Values estimated by a neural network for possibly hypothetical materials (not calculations).

Sr8Th7Te7AsO45 (P2/c) was studied in ML-r2SCAN, where its B/G equals 2.16.
Ba2Li4SnSb3 (barium lithium tin antimonide) (P-4m2, No. 115) was studied in ML-r2SCAN, where its ε_2^inter(5 eV) equals 7.15.